* AgPtNb2 [#123]: ML-DFT (r2SCAN) formation energy -0.25 eV/atom
* TbZn(100) [Pm-3m]/SrGeO3(10-1) [C2/c] Schottky contact: ML-r2SCAN+rVV10 with HSE06 band edges (remark: this method failed a lab check; 4f levels left out) electron barrier 0.36 eV